Surrogate-model predictions

Q: What does estimated HSE06 give for the Mg_Si-Be_i pair in 4H-SiC?
A: The charge-neutral pair binding energy is 5.38 eV.

Q: What does estimated HSE06 give for W occupying one In site as a nearest neighbour of the Be_i defect in zinc-blende InP (remark: shallow levels aren't counted)?
A: The +3/+2 charge-state transition energy above the VBM is 0.43 eV.

Task: estimate the surrogate HSE06 result for sulfur on the silicon site paired with an antimony atom occupying a silicon site in zinc-blende SiGe (an ordered alloy).
Answer: reaction energy gain for S_Si(0) + Sb_Si(+1) → S_Si–Sb_Si(+1) 0.26 eV

Q: What does ML-estimated HSE06 give for oxygen replacing a fluorine atom paired with a missing fluorine atom in cubic CaF2?
A: The Fermi-level-dependent binding energy at mid-gap is 1.03 eV.

Task: estimate the surrogate HSE06 result for the nearest-neighbour configuration of K at an interstitial site and the O_i defect in bixbyite In2O3 (remark: shallow levels aren't counted).
Answer: location of ε(+1/-1) above the valence band edge 2.01 eV

Task: estimate the estimated HSE06 result for tin in place of one aluminum atom next to tantalum in place of one aluminum atom in α-Al2O3.
Answer: binding energy (attraction positive) for Sn_Al(-1) + Ta_Al(-1) → Sn_Al–Ta_Al(-2) 0.93 eV

Task: estimate the ML-HSE06 result for Sn substituting for Cu as a nearest neighbour of a single Na interstitial in cuprite Cu2O.
Answer: binding energy for all-neutral constituents 0.94 eV

Q: What does surrogate HSE06 give for a complex of one H atom in an interstitial position and one Fe atom in place of a host Ge atom at nearest-neighbour separation in Ge-I?
A: The equilibrium binding energy at the conduction band's bottom is 0.62 eV.

Task: estimate the ML-predicted HSE06 result for the B_Zr-C_O pair in HfZrO4 (Pc) (an ordered alloy).
Answer: energy gain upon B_Zr(-1) + C_O(-2) → B_Zr–C_O(-3) 0.57 eV

Q: What does ML-predicted HSE06 give for the Al_Si-Ba_Si pair in zircon-type HfSiO4 (remark: shallow levels aren't counted)?
A: The transition level above valence band (+1/0) is 0.96 eV.

Q: What does ML-estimated HSE06 give for the Co_i defect in the first coordination shell of a single Ba atom replacing Hf in monoclinic HfO2 (remark: shallow levels aren't counted)?
A: The transition level for +1/0 relative to the VBM is 1.85 eV.

Task: estimate the estimated r2SCAN result for K_Co + V_Co complex in hcp Co.
Answer: long-range migration barrier 1.48 eV

Q: What does ML-predicted HSE06 give for a nearest-neighbor pair of an O_N substitution and substitutional I on the N sublattice in wurtzite GaN?
A: The binding energy at E_F = the conduction band's bottom is 0.32 eV.

Task: estimate the ML-estimated HSE06 result for the Mn-on-Al substitution paired with Hf at a site normally held by Al at nearest-neighbour distance in wurtzite AlN (remark: shallow levels aren't counted).
Answer: thermodynamic charge transition level (0/-1) from the valence band 5.14 eV

Q: What does ML-HSE06 give for In on the B sublattice directly beside substitutional O on the N site in h-BN (P63/mmc)?
A: The binding energy in the neutral charge state is 3.07 eV.

Q: What does ML-HSE06 give for a single P atom replacing C immediately neighbouring one Bi atom in place of a host C atom in diamond?
A: The binding energy of the pair in charge state +1 is -1.25 eV.

Task: estimate the surrogate r2SCAN result for Cr interstitial, q = 0 in ZrO2 (monoclinic).
Answer: rate-limiting migration barrier 2.44 eV

Task: estimate the ML-predicted HSE06 result for As on the Ge sublattice immediately neighbouring one In atom in place of a host Ge atom in rutile GeO2 (remark: shallow levels aren't counted).
Answer: +1/0 level relative to the VBM 0.07 eV

Q: What does surrogate r2SCAN give for interstitially diffusing Ge in the +2 charge state in TiO2 (I41/amd) (anatase)?
A: The migration barrier is 0.99 eV.

Q: What does surrogate HSE06 give for La on the W sublattice with La occupying one W site as its nearest neighbour in 2H-WS2?
A: The equilibrium binding energy at mid-gap is 0.37 eV.

Q: What does ML-estimated HSE06 give for the Y_Ga substitutional defect in the first coordination shell of an extra Fe atom between lattice sites in zinc-blende GaP (remark: shallow levels aren't counted)?
A: The transition level above valence band (+1/0) is 1.13 eV.

Task: estimate the surrogate HSE06 result for S on Si's site next to interstitial Be in diamond cubic Si.
Answer: binding energy for all-neutral constituents 1.2 eV

Task: estimate the ML-estimated HSE06 result for Se on O's site next to interstitial Ga in monoclinic Ga2O3.
Answer: energy released by the reaction Se_O(+2) + Ga_i(+3) → Se_O–Ga_i(+5) -1.06 eV

Q: What does ML-estimated HSE06 give for the Zr_Al substitutional defect and the Al_i defect on neighbouring sites in zinc-blende AlAs?
A: The binding energy (positive if they attract) (between neutral defects) is 1.3 eV.